# Properties predicted by machine learning for possibly hypothetical materials (not first-principles results)

[ML-HSE06+SOC] InxGa1−xAs (x = 0.125)/InxGa1−xP (x = 0.3125) heterojunction, coherently strained to (110)-oriented GaAs (remark: this method failed a lab check): ΔEc (In0.3125Ga0.6875P relative to In0.125Ga0.875As) = 0.33 eV
[ML-r2SCAN+rVV10] aluminum calcium tellurium oxide glass (Al0.56Ca0.32Te0.12O1.4) (remark: a learned potential made the glass): energy of formation ΔEf = -3.00 eV/atom
[ML-r2SCAN+rVV10] rhombohedral Bi2AcO3 in R32, rhombohedral: compression modulus = 58 GPa
[an ML model of the study of adsorption in HSE06+D4 (starting from r2SCAN's structures)] rhombohedral Mo3O4 in R-3, rhombohedral, (10-11) face: H adsorption energy (HSE06+D4) = -0.37 eV
[ML-r2SCAN+rVV10] triclinic NbMoS8 in P1, triclinic, (001) face: γ_surf = 0.14 J m⁻²
[ML-r2SCAN meta-GGA] monoclinic Ho3Au2Si4 in C2/m, monoclinic: shear modulus G = 62 GPa
[ML-HSE06 hybrid DFT] GaCr4P3 in P63/mmc: predicted bandgap = 0.00 eV
[ML-r2SCAN meta-GGA] tetragonal Ca2MnRh3Ge4 in P-4m2, tetragonal: compression modulus = 107 GPa
[ML-r2SCAN+rVV10] monoclinic Si3As2S3 in C2, monoclinic, (10-1) face, from the bulk band edges: IP = 6.14 eV
[an ML model of the study of a defect (r2SCAN, against HSE06's band edges, with one trapped carrier's self-interaction removed)] orthorhombic ordered Mg0.5Zn0.5Te in Pna21, orthorhombic, Sb_Te (remark: further charges may be stable): defect formation energy at mid-gap under the most favorable growth conditions = 0.59 eV
[ML-r2SCAN meta-GGA] rhombohedral ScZr2N2 in R3m, rhombohedral, neutral V_Sc, in the scandium-rich limit: E_form = 3.68 eV
[ML-r2SCAN+rVV10 with HSE06 band edges] cubic BN (110)/tetragonal SrO2 (001) junction: ΔEv (BN relative to SrO2) = -1.61 eV